These calculated values have been blurred a little, so none is exact

approximate hybrid DFT (HSE06) gives Al on Zr's site next to Si on Hf's site in HfZrO4 in Pc (an ordered alloy) (remark: the host may rearrange around Al_Zr–Si_Hf(+1); the host may rearrange around Al_Zr–Si_Hf(+2)) an E(2+/+) - E_VBM of 1.24 eV.
approximate hybrid DFT (HSE06) predicts that a vacancy of W next to a vacancy of W in 2H-WS2 in P63/mmc (remark: v_W–v_W(-2) may not be converged; v_W–v_W(-3) may not be converged) has an E(2-/3-) - E_VBM of 1.42 eV.
approximate hybrid DFT (HSE06) gives the (Ta_Hf–Zr_Hf) defect complex in ferroelectric orthorhombic HfO2 (remark: some electrons of Ta_Hf–Zr_Hf(-4) may be the host's own; some electrons of Ta_Hf–Zr_Hf(-5) may be the host's own; Ta_Hf–Zr_Hf(-5) may not be converged) an E(4-/5-) - E_VBM of 5.18 eV.
approximate hybrid DFT (HSE06) predicts that the (Cu_Ga–Se_As) defect complex in zinc-blende GaAs has an E(0/-) - E_VBM of 0.42 eV.
approximate hybrid DFT (HSE06) gives the (Y_La–V_La) defect complex in hexagonal La2O3 in P-3m1 (remark: the host may rearrange around Y_La–v_La(0); the host may rearrange around Y_La–v_La(-1)) an E(0/-) - E_VBM of 1.26 eV.
approximate hybrid DFT (HSE06) predicts that the (C_O–Ga_Zr) defect complex in baddeleyite (ZrO2) has an E(+/3-) - E_VBM of 3.5 eV.
approximate hybrid DFT (HSE06) predicts that the (F_O–V_O) defect complex in tetragonal SnO has an E(3+/+) - E_VBM of 0.06 eV.
approximate hybrid DFT (HSE06) predicts that the (C_N–Hf_Si) defect complex in β-Si3N4 in P6_3/m (remark: some electrons of C_N–Hf_Si(-2) may be the host's own) has an E(-/2-) - E_VBM of 5.5 eV.
approximate hybrid DFT (HSE06) predicts that Zr on Al's site next to interstitial H in α-Al2O3 in R-3c has an E(-/2-) - E_VBM of 7.81 eV.
approximate hybrid DFT (HSE06) predicts that the (Ge_Al–V_N) defect complex in 2H-AlN has an E(+/0) - E_VBM of 3.31 eV.
approximate hybrid DFT (HSE06) predicts that As on N's site next to Zn on Ga's site in wurtzite GaN in P63mc (remark: As_N–Zn_Ga can rearrange into a lower defect) has an E(+/0) - E_VBM of 0.7 eV.
approximate hybrid DFT (HSE06) predicts that the (F_O–N_O) defect complex in cubic Sc2O3 has an E(-/2-) - E_VBM of 5.88 eV.
approximate hybrid DFT (HSE06) predicts that the (Al_Zn–N_O) defect complex in InGaZnO4 in P2/m (alloy with ordered site occupancy) has an E(+/0) - E_VBM of 1.25 eV.
approximate hybrid DFT (HSE06) gives V_N in c-BN (remark: v_N can rearrange into a lower defect) an E(0/-) - E_VBM of 4.7 eV.
approximate hybrid DFT (HSE06) gives the (N_O–Ta_Sn) defect complex in rutile SnO2 (remark: N_O–Ta_Sn(+6) may not be converged; the host may rearrange around N_O–Ta_Sn(+6)) an E(6+/+) - E_VBM of 0.5 eV.
approximate hybrid DFT (HSE06) gives N_O in β-Ga2O3 in C2/m an E(2+/+) - E_VBM of 1.28 eV.